# Predictions of a model fitted to DFT for possibly hypothetical materials

Q: What does ML-r²SCAN with HSE06 band edges give for the LaPb3/AlN(0001) contact (remark: this method failed a lab check)?
A: The n-type Schottky barrier is 2.32 eV.

Q: What does ML-r²SCAN with HSE06 band edges give for the Sc3CoC4/SiGe(110) contact (remark: this method failed a lab check)?
A: The n-type Schottky barrier is 0.59 eV.

Task: estimate the ML-r²SCAN with HSE06 band edges result for the ReSi/CdSe(10-10) contact (remark: this method failed a lab check).
Answer: n-type Schottky barrier -0.02 eV

Task: estimate the ML-r²SCAN with HSE06 band edges result for V3Sn on Si(110) (remark: this method failed a lab check).
Answer: n-type Schottky barrier 0.38 eV

Q: What does ML-r²SCAN with HSE06 band edges give for the Mo/AlN(0001) contact (remark: this method failed a lab check)?
A: The n-type Schottky barrier is 2.78 eV.

Q: What does ML-r²SCAN with HSE06 band edges give for the Pt3Si/ZnSe(001) contact (remark: this method failed a lab check)?
A: The n-type Schottky barrier is 1.25 eV.

Task: estimate the ML-r²SCAN with HSE06 band edges result for the VNi2/F-terminated diamond(001) contact (remark: this method failed a lab check).
Answer: n-type Schottky barrier 1.07 eV

Task: estimate the ML-r²SCAN with HSE06 band edges result for the Zr3Au/AlGaN2(10-10) contact (remark: this method failed a lab check).
Answer: n-type Schottky barrier 1.55 eV

Task: estimate the ML-r²SCAN with HSE06 band edges result for the HfPd3/ZnO(0001) contact (remark: this method failed a lab check).
Answer: n-type Schottky barrier -0.54 eV

Q: What does ML-r²SCAN with HSE06 band edges give for CrP2 on 6H-SiC(000-1) (remark: this method failed a lab check)?
A: The n-type Schottky barrier is 1.09 eV.

Q: What does ML-r²SCAN with HSE06 band edges give for the ScAs/Si(110) contact (remark: this method failed a lab check)?
A: The n-type Schottky barrier is 0.47 eV.

Q: What does ML-r²SCAN with HSE06 band edges give for the ErAu/ZnSe(001) contact (remark: this method failed a lab check; 4f levels left out)?
A: The n-type Schottky barrier is 0.43 eV.